Estimated by a model fitted to DFT

With ML-HSE06, we obtain for the 1NN complex of a single N atom replacing B with the Zr_B substitutional defect in bulk hexagonal BN a E_B (neutral) of 1.82 eV.
Calculations on Zn substituting for Ge next to a V_Ge vacancy in α-quartz GeO2 in P3121 with ML-estimated HSE06 yield a binding energy of the neutral pair of 2.31 eV.
With surrogate HSE06, we obtain for the first-neighbour pair formed by Ge at a site normally held by In and one P atom in place of a host In atom in bixbyite In2O3 in Ia-3 (remark: shallow levels aren't counted) a +3/+1 ionization level above the VBM of 2.32 eV.
Calculations on a nearest-neighbor pair of a Na atom at an interstitial site and a S atom occupying a N site in alpha-GaN with ML-estimated HSE06 yield a binding energy when E_F lies at the valence band's top of -0.42 eV.
Calculations on the Cu_B-V_B pair [-1] in zinc-blende BAs with ML-predicted r2SCAN yield a rate-limiting migration barrier of 3.34 eV.
With estimated r2SCAN, we obtain for the B interstitial with charge +1 in ZnO in P63mc (wurtzite) a long-range migration barrier of 1.07 eV.
With surrogate HSE06, we obtain for nitrogen substituting for sulfur paired with a Zn_W substitution in bulk 2H-WS2 an energy released by the reaction N_S(-1) + Zn_W(-1) → N_S–Zn_W(-2) of -0.27 eV.
With ML-estimated HSE06, we obtain for the 1NN complex of substitutional Na on the Hf site with substitutional W on the Hf site in HfO2 in Pca21 a binding energy associated with Na_Hf(-3) + W_Hf(+2) → Na_Hf–W_Hf(-1) of 1.48 eV.
With surrogate HSE06, we obtain for K at an interstitial site directly beside the Au_Si substitutional defect in diamond cubic Si in Fd-3m a complex binding energy, Au_Si(-1) + K_i(+1) → Au_Si–K_i(0) of 0.71 eV.
Calculations on the Zr-on-Ga substitution with an interstitial F atom as its nearest neighbour in β-Ga2O3 with surrogate HSE06 (remark: shallow levels aren't counted) yield a +1/0 level relative to the VBM of 0.83 eV.
Calculations on interstitial Cl and substitutional Lu on the Sr site on neighbouring sites in tetragonal SrTiO3 with surrogate HSE06 yield a binding energy with the Fermi level at mid-gap of 0.06 eV.
Calculations on the Hf_Y substitutional defect next to the S-on-O substitution in cubic Y2O3 in Ia-3 with estimated HSE06 yield a fixed-charge binding energy (q = +3) of -0.28 eV.
Calculations on the 1NN complex of one K atom in an interstitial position with F occupying one O site in orthorhombic Si2N2O with ML-predicted HSE06 yield a binding energy (positive if they attract) (F_O(-1) + K_i(-1) → F_O–K_i(-2)) of -0.05 eV.
Calculations on a complex of a single C atom replacing La and substitutional Si on the La site at nearest-neighbour separation in hexagonal La2O3 with surrogate HSE06 (remark: shallow levels aren't counted) yield a -4/-6 charge-state transition energy above the VBM of 4.85 eV.
With estimated HSE06, we obtain for the Sc interstitial in the +3 charge state in hafnon, HfSiO4 a migration barrier of 0.76 eV.
Calculations on a single Lu atom replacing Ge immediately neighbouring P on the Ge sublattice in diamond-cubic Ge in Fd-3m with ML-HSE06 yield a binding energy of the neutral pair of 1.62 eV.
With estimated HSE06, we obtain for a nearest-neighbor pair of a vacancy on the Al site and substitutional Mn on the Al sublattice in wurtzite AlN a binding energy for Mn_Al(-1) + v_Al(-1) → Mn_Al–v_Al(-2) of 0.63 eV.
With ML-predicted r2SCAN, we obtain for diffusing Te interstitials in charge state +6 in Y3Al5O12 in Ia-3d (garnet) a migration barrier of 2.41 eV.
Calculations on C on Zr's site next to interstitial Cl in ZrSiO4 in I41/amd with ML-HSE06 yield a binding energy (positive if they attract) (C_Zr(+1) + Cl_i(+1) → C_Zr–Cl_i(+2)) of 1.9 eV.
Calculations on one F atom in an interstitial position and substitutional S on the O site side by side in α-quartz SiO2 in P3221 with surrogate HSE06 yield a fixed-charge binding energy (q = +1) of 3.21 eV.
Calculations on O_i [+2] in SiC (3C) with ML-r2SCAN yield a migration barrier of 3.35 eV.
With ML-estimated HSE06, we obtain for a complex of a single Fe atom replacing Al and F at a site normally held by O at nearest-neighbour separation in α-Al2O3 a stabilization energy of the pair in F_O(+1) + Fe_Al(-1) → F_O–Fe_Al(0) of 0.85 eV.
Calculations on a single Y atom replacing In next to the V_O defect in crystalline InGaZnO4, with Ga and Zn ordered in rows with ML-predicted HSE06 yield a complex binding energy with E_F at the valence band's top of -0.11 eV.
Calculations on interstitial Pd in the +1 charge state in GaP in F-43m (zinc-blende) with ML-HSE06 yield a kinetic barrier to long-range diffusion of 0.42 eV.
Calculations on W on the Y site paired with a Y vacancy in charge state -2 in rhombohedral YOF with ML-estimated HSE06 yield a long-range migration barrier of 3.51 eV.
Calculations on P substituting for La next to Sr occupying one La site in rhombohedral LaAlO3 in R-3c with estimated HSE06 yield a neutral-state association energy of 2.86 eV.
Calculations on vanadium migration by the interstitial mechanism in ZnTe in F-43m (zinc-blende, charge +3) with ML-estimated r2SCAN yield a migration barrier of 1.27 eV.
With surrogate HSE06, we obtain for a hydrogen atom at an interstitial site beside substitutional sulfur on the oxygen sublattice in rutile TiO2 (remark: shallow levels aren't counted) a transition level for +5/+3 relative to the VBM of 1.27 eV.
With surrogate HSE06, we obtain for an interstitial Cl atom and B substituting for C on neighbouring sites in C in Fd-3m a binding energy for B_C(-1) + Cl_i(0) → B_C–Cl_i(-1) of 0.6 eV.
Calculations on the Sr_Zr-Te_O pair in monoclinic ZrO2 with estimated HSE06 (remark: shallow levels aren't counted) yield a transition level above valence band (0/-2) of 2.41 eV.
With ML-estimated HSE06, we obtain for Al on the Ge site paired with a Li interstitial in SiGe, ordered as zinc blende (the real alloy is random) a binding energy (positive if they attract) (between neutral defects) of 1.54 eV.
With ML-HSE06, we obtain for interstitial H next to interstitial Li in fluorite CaF2 (remark: shallow levels aren't counted) a transition level above valence band (+2/0) of 5.36 eV.